{"formula": "BiSc6S3", "sg": "P21/m", "xc": "ML-r2SCAN", "ωp [eV]": 1.66}